Learned estimates of DFT results for possibly hypothetical materials (not calculations):

[ML-r2SCAN+rVV10] Bi(0001) on ScN(001) (rock salt structure): spacing = 3.02 Å